ML estimates for materials that may not exist:

Calculations on C5H9N2O8Y [C2221] with ML-r2SCAN+rVV10 yield an average electron effective mass of 7.4 m_0.
Calculations on C6H14Mn2N2O10V2 [P21/c] with ML-r2SCAN+rVV10 yield an average electron effective mass of 14.2 m_0.
With ML-r²SCAN, we obtain for RuTlCl6 [R-3m] an average electron effective mass of 4.9 m_0.
Calculations on MgSi2B12 [Imma] with ML-r2SCAN, without spin-orbit coupling, over all directions yield an average electron effective mass of 0.54 m_0.
With ML-r2SCAN+U, we obtain for Mg4Sr7O13 [P21/c] an average electron effective mass of 1.64 m_0.
Calculations on MgRb2Cl5 [P3c1] with ML-r2SCAN+U+rVV10 yield an average electron effective mass of 5.5 m_0.
Calculations on CaSr2Te3 [P-3m1] with ML-r2SCAN+rVV10 yield an average electron effective mass of 0.37 m_0.
With ML-r²SCAN, we obtain for Gd2NCl3 [P-1] an average electron effective mass of 11.3 m_0.